Within ML-r2SCAN+rVV10, Rh(001) deposited on Mo-terminated A15-structured Mo3Si(001) (remark: this method failed a lab check) is found to have a work of separation of 5.07 J/m2.

tetragonal DyTa2Mg4 [#139] was studied in ML-DFT-r2SCAN, where its bulk modulus B0 equals 70 GPa.

The (010) surface of EuSc4O [Cmcm] was studied in ML-DFT-r2SCAN, where its work function Φ equals 3.00 eV.

Within ML-r2SCAN+rVV10 with HSE06 band edges, a Pnma NdRhO3(001)/P6_3mc MgTe(10-10) stack (remark: 4f levels left out) is found to have a band offset VBM(NdRhO3) − VBM(MgTe) of -0.39 eV.